Note: every value here is a machine-learned estimate of the named method's result; none was calculated or measured. Some random noise has been added.

The predicted defect binding energy (pair and separate parts all uncharged, positive means bound) for the Cd_Si substitutional defect adjacent to the O_i defect in Si, using ML-predicted HSE06, is 0.3 eV.
For a single Cl interstitial with the Zr_Ge substitutional defect as its nearest neighbour in germanium, the ML-predicted HSE06 defect-pair binding energy (all species neutral, positive for attraction) is 1.7 eV.
The ML-predicted HSE06 data give the binding energy (separated minus paired, all defects neutral) for a defect pair in SiGe with the F-on-Si substitution next to Br substituting for Si as about 2.0 eV.
Result for SiGe (F-43m) containing a single Pt interstitial and the In_Ge substitutional defect as nearest neighbours (remark: all defects neutral), ML-predicted HSE06 level, defect-pair binding energy: 1.6 eV.
The ML-predicted HSE06 number for the defect binding energy (pair and separate parts all uncharged, positive means bound) of the Li_Si substitutional defect paired with interstitial Li at nearest-neighbour distance in SiGe is 2.0 eV.
According to ML-predicted HSE06, the total vacancy-dopant binding energy for a vacant site bordered by three Zn and one Se in substitutional positions in germanium (remark: all defects neutral) equals 5.4 eV.
Within the ML-predicted HSE06 approximation, the binding energy (separated minus paired, all defects neutral) for SiGe (F-43m) with vanadium occupying one Ge site sitting right next to the S-on-Ge substitution takes the value 0.76 eV.
Applied to SiGe, ordered as zinc blende (the real alloy is random) with the C_i defect sitting right next to Mg substituting for Si, ML-predicted HSE06 gives the complex binding energy (sum of the two neutral formation energies minus that of the neutral pair) as 1.0 eV.
The neutral-state binding energy for Li at a site normally held by Ge immediately neighbouring the C-on-Ge substitution in germanium, according to ML-predicted HSE06, is about 0.9 eV.
For a system consisting of the Ag interstitial and a single S interstitial in adjacent positions in the germanium lattice, the ML-predicted HSE06 binding energy (separated minus paired, all defects neutral) is 0.9 eV.
In ML-predicted HSE06, the binding energy (separated minus paired, all defects neutral) associated with the first-neighbour pair formed by the Ta_i defect and one S atom in an interstitial position in germanium is about 1.21 eV.
ML-predicted HSE06 predicts the complex binding energy (sum of the two neutral formation energies minus that of the neutral pair) for vanadium occupying one Ge site and one Cr atom in an interstitial position on neighbouring sites in SiGe, ordered as zinc blende (the real alloy is random) to be about 1.95 eV.
In ML-predicted HSE06, the pair dissociation energy (energy needed to split the neutral pair into isolated neutral defects) associated with the nearest-neighbour pair of an interstitial Li atom and La on the Si sublattice in SiGe, ordered as zinc blende (the real alloy is random) is 2.1 eV.
When an extra Co atom between lattice sites held at the dopant-decorated vacancy Mg2V in Si (Fd-3m) is treated with ML-predicted HSE06, the sequential binding energy (energy with which the preformed neutral cluster holds one further neutral interstitial) is about 2.20 eV.
The ML-predicted HSE06 result for the defect-pair binding energy of In on the Si sublattice directly beside substitutional Mg on the Si site in Si (remark: all defects neutral) is 0.8 eV.
The ML-predicted HSE06 prediction for the overall binding energy of the vacancy-dopant cluster AsS2V in Si (remark: all defects neutral) is 7.50 eV.
For reference, the ML-predicted HSE06 trap binding energy (last interstitial only, all species neutral, positive if trapped) for the N_i defect added to the Se2V cluster in silicon is about 3.1 eV.
